A fitted model's guesses for possibly hypothetical materials

Calculations on a (100)-oriented surface of AgInCr4Se8 in F-43m with ML-r2SCAN yield a specific surface energy of 0.55 J/m².

With ML-r2SCAN, we obtain for KNaTiF6 in P312 (at 300 K) a lattice thermal conductivity without isotope scattering of 1.18 W/(m K).

With ML-r²SCAN with HSE06 band edges, we obtain for F replacing O (F_O) in zinc metastannate in R-3 (in the growth that favours it most) (remark: further charges may be stable) a ΔH_f (E_F = E_VBM + E_g/2) of -1.04 eV.

Calculations on NbSe5 in P-1 with ML-r²SCAN and r²SCAN+rVV10 yield a total (electronic + ionic) dielectric constant of 10.8.

Calculations on Mn4Ga2H8F3 in C2/m with ML-HSE06 yield an ε_∞ of 4.28.

Calculations on a-Te-Se-Si-Ge (32 at.% Se, 16 at.% Si and 8 at.% Ge, balance Te) with ML-r²SCAN+D3 (remark: a learned potential made the glass) yield a formation energy per atom (ΔE_f) of -0.11 eV atom⁻¹.

With ML-r2SCAN, we obtain for a (001)-oriented surface of RbCu2(SO4)2(OF)2 in C2/m (from the bulk band edges) a VBM depth below vacuum of 7.33 eV.

With ML-r2SCAN, we obtain for Ga3Ag16Sn3 in P4_2/mmc a predicted band gap of 0.00 eV.

Calculations on Ba on Si's site in LiCa3SiS3 in I-43m with ML-r²SCAN+rVV10 with HSE06 band edges (remark: further charges may be stable) yield an ε(0/1+) − E_v of 0.60 eV.

With ML-r²SCAN+rVV10 with HSE06 band edges, we obtain for a MgCl2(0001)/orthorhombic SrZrO3(010) junction a valence band offset ΔE_v (positive if lower in SrZrO3) of -2.72 eV.

Calculations on GaP0.25Sb0.75/In0.375Al0.3125Ga0.3125As on GaAs(001) with ML-HSE06 + spin-orbit coupling (remark: this method failed a lab check) yield a valence band offset ΔE_v (positive if lower in In0.375Al0.3125Ga0.3125As) of 0.86 eV.

With ML-r²SCAN+rVV10 with HSE06 band edges, we obtain for the YB12(110)/LaScO3(100) contact (remark: this method failed a lab check) an electron barrier height of 2.03 eV.